Cu(N3)3 in P-1, No. 2 by ML-r2SCAN+rVV10 shifted to the HSE06 gap → refractive index at 589 nm 2.07